# Properties predicted by machine learning for materials that may not exist (not simulated directly)

With ML-r2SCAN with HSE06 band edges, we obtain for Tm on Mg's site in BaMgO2 (Cmcm) (in the growth that favours it most) (remark: further charges may be stable) a defect formation enthalpy with the Fermi energy at midgap of -0.52 eV.
Calculations on the hydrogen interstitial in CoSb2-type IrN2 with an ML model of the study of a defect (r2SCAN, against HSE06's band edges) (remark: further charges may be stable) yield a ΔH_f of the defect at E_F = E_VBM + E_g/2 in its most favorable growth limit of 2.79 eV.
With ML-r2SCAN with HSE06 band edges, we obtain for H on C's site in Y(CO3)(OH) (P212121) (in the growth that favours it most) (remark: further charges may be stable) a defect formation enthalpy with the Fermi energy at midgap of 1.44 eV.
Calculations on a vacancy on the oxygen sublattice in YNbO4 (No. 88) (in the growth that favours it most) with ML-r2SCAN with HSE06 band edges (remark: further charges may be stable) yield a defect formation enthalpy with the Fermi energy at midgap of -0.01 eV.
Calculations on an arsenic antisite on the rubidium site in K3RbTe4As2 (No. 2) with an ML model of the study of a defect (r2SCAN, against HSE06's band edges) (remark: further charges may be stable) yield a ΔH_f of the defect at E_F = E_VBM + E_g/2 in its most favorable growth limit of 0.62 eV.
With ML-r2SCAN with HSE06 band edges, we obtain for a vacancy on the titanium sublattice in Ti3Ni4Bi2Sb2 (No. 121) (in the growth that favours it most) (remark: further charges may be stable) a defect formation enthalpy with the Fermi energy at midgap of 2.29 eV.
With ML-r2SCAN with HSE06 band edges, we obtain for Se on P's site in AlSiP (P3m1) (in the growth that favours it most) (remark: further charges may be stable) a defect formation enthalpy with the Fermi energy at midgap of 0.05 eV.
With ML-r2SCAN with HSE06 band edges, we obtain for a vacancy on the titanium sublattice in BaTiO3 (No. 15) (in the growth that favours it most) (remark: further charges may be stable) a defect formation enthalpy with the Fermi energy at midgap of 3.28 eV.
With an ML model of the study of a defect (r2SCAN+rVV10, against HSE06's band edges, with one trapped carrier's self-interaction removed), we obtain for the phosphorus interstitial in Rb3Na2Ga4I9 (No. 71) (remark: further charges may be stable) a ΔH_f of the defect at E_F = E_VBM + E_g/2 in its most favorable growth limit of 1.88 eV.
Calculations on sodium at the aluminum position in AlN (No. 186) (in the growth that favours it most) with ML-r2SCAN with HSE06 band edges (remark: further charges may be stable) yield a defect formation enthalpy with the Fermi energy at midgap of 3.34 eV.
With an ML model of the study of a defect (r2SCAN, against HSE06's band edges), we obtain for nitrogen at the oxygen position in ordered Hg0.25Zn0.75O (No. 31) (remark: further charges may be stable) a ΔH_f of the defect at E_F = E_VBM + E_g/2 in its most favorable growth limit of 4.42 eV.
Calculations on a vacancy on the sulfur sublattice in Tb2HfS5 (No. 62) (in the growth that favours it most) with ML-r2SCAN with HSE06 band edges (remark: further charges may be stable) yield a defect formation enthalpy with the Fermi energy at midgap of 0.18 eV.
With an ML model of the study of a defect (r2SCAN+rVV10, against HSE06's band edges), we obtain for the hydrogen interstitial in Hg2SrTe2I2 (No. 166) (remark: further charges may be stable) a ΔH_f of the defect at E_F = E_VBM + E_g/2 in its most favorable growth limit of 1.55 eV.
With ML-r2SCAN+rVV10 with HSE06 band edges, we obtain for potassium at the barium position in BaGeSiS4 (No. 11) (in the growth that favours it most) (remark: further charges may be stable) a defect formation enthalpy with the Fermi energy at midgap of -0.08 eV.
Calculations on praseodymium at the cadmium position in Cd4OS3 (No. 31) (in the growth that favours it most) with ML-r2SCAN with HSE06 band edges (remark: further charges may be stable) yield a defect formation enthalpy with the Fermi energy at midgap of 0.75 eV.
Calculations on Cr on Ga's site in InGaTeO6 (P-31c) (in the growth that favours it most) with ML-r2SCAN with HSE06 band edges (remark: further charges may be stable) yield a defect formation enthalpy with the Fermi energy at midgap of -0.39 eV.
Calculations on the hydrogen interstitial in Li9CrN5 (No. 2) (in the growth that favours it most) with ML-r2SCAN with HSE06 band edges (remark: further charges may be stable) yield a defect formation enthalpy with the Fermi energy at midgap of 0.44 eV.
With ML-r2SCAN with HSE06 band edges, we obtain for germanium at the manganese position in Na7Mn6FeSe9S2 (No. 15) (in the growth that favours it most) (remark: further charges may be stable) a defect formation enthalpy with the Fermi energy at midgap of 0.91 eV.
Calculations on an indium antisite on the oxygen site in InGeAsO6 (No. 150) (in the growth that favours it most) with ML-r2SCAN with HSE06 band edges (remark: further charges may be stable) yield a defect formation enthalpy with the Fermi energy at midgap of 3.39 eV.
With ML-r2SCAN with HSE06 band edges, we obtain for lanthanum at the strontium position in Ba2SrWO6 (No. 12) (in the growth that favours it most) (remark: further charges may be stable) a defect formation enthalpy with the Fermi energy at midgap of -1.54 eV.
With ML-r2SCAN with HSE06 band edges, we obtain for an oxygen interstitial in Zn3O(SeO4)2 (No. 11) (in the growth that favours it most) (remark: further charges may be stable) a defect formation enthalpy with the Fermi energy at midgap of 2.76 eV.
Calculations on carbon at the phosphorus position in MnP4 (No. 2) (in the growth that favours it most) with ML-r2SCAN with HSE06 band edges (remark: further charges may be stable) yield a defect formation enthalpy with the Fermi energy at midgap of 1.98 eV.
With ML-r2SCAN with HSE06 band edges, we obtain for a vacancy on the oxygen sublattice in Na2Sr3O4 (No. 166) (in the growth that favours it most) (remark: further charges may be stable) a defect formation enthalpy with the Fermi energy at midgap of 0.28 eV.
Calculations on a vacancy on the sulfur sublattice in Rb3YAc2S6 (No. 12) (in the growth that favours it most) with ML-r2SCAN+rVV10 with HSE06 band edges (remark: further charges may be stable) yield a defect formation enthalpy with the Fermi energy at midgap of -0.21 eV.